Estimated by a model fitted to DFT

Within ML-estimated r2SCAN, vacancy-assisted diffusion of substitutional indium on zirconium sites in tetragonal ZrO₂ in P4₂/nmc (tetragonal, -5 charge state) is found to have a migration barrier of 2.75 eV. Within estimated r2SCAN, vacancy-assisted diffusion of substitutional hydrogen on carbon sites in cubic C in Fd3̄m (diamond-cubic, +1 charge state) is found to have a migration barrier of 3.44 eV. Within ML-estimated r2SCAN, Mnᵢ diffusion in InP (+1 charge state) is found to have a migration barrier of 0.66 eV. Coᵢ diffusion in monoclinic Ga₂O₃ in C2/m (β-phase, neutral) was studied in ML-estimated HSE06, where its migration barrier equals 0.14 eV. Within estimated r2SCAN, Inᵢ diffusion in orthorhombic HfO₂ in Pca2₁ (polar orthorhombic, +1 charge state) is found to have a migration barrier of 1.64 eV. Cuᵢ diffusion in monoclinic Al₂O₃ in C2/m (θ-phase, +2 charge state) was studied in estimated HSE06, where its migration barrier equals 0.5 eV. Wᵢ diffusion in Si (neutral) was studied in ML-predicted HSE06, where its migration barrier equals 2.1 eV. Within surrogate r2SCAN, vacancy-assisted diffusion of substitutional manganese on scandium sites in cubic Sc₂O₃ in Ia3̄ (bixbyite, -2 charge state) is found to have a migration barrier of 2.58 eV. Within estimated r2SCAN, Y migration by the vacancy mechanism in BAs in F-43m (zinc-blende, on B's site, paired with a vacancy of B, charge +1) is found to have a migration barrier of 4.05 eV. Snᵢ diffusion in AlAs (neutral) was studied in estimated r2SCAN, where its migration barrier equals 1.08 eV. Vacancy-assisted diffusion of substitutional bismuth on carbon sites in cubic SiC in F4̄3m (3C, -1 charge state) was studied in ML-predicted r2SCAN, where its migration barrier equals 5.22 eV. Brᵢ diffusion in rhombohedral LaAlO₃ in R3̄c (rhombohedral, -1 charge state) was studied in ML-predicted r2SCAN, where its migration barrier equals 1.21 eV. Within ML-estimated HSE06, Ga migration by the interstitial mechanism in GeO2 in P42/mnm (rutile, charge +1) is found to have a migration barrier of 0.53 eV. Interstitial vanadium diffusion in monoclinic InGaZnO₄ in P2/m (ordered crystalline, +2 charge state) was studied in ML-r2SCAN, where its migration barrier equals 1.16 eV. Asᵢ diffusion in orthorhombic YF₃ in Pnma (orthorhombic, +5 charge state) was studied in surrogate r2SCAN, where its migration barrier equals 2.13 eV. Within ML-predicted r2SCAN, Asᵢ diffusion in ZnO (+5 charge state) is found to have a migration barrier of 1.98 eV. Within ML-estimated HSE06, Znᵢ diffusion in cubic In₂O₃ in Ia3̄ (bixbyite, neutral) is found to have a migration barrier of 0.64 eV.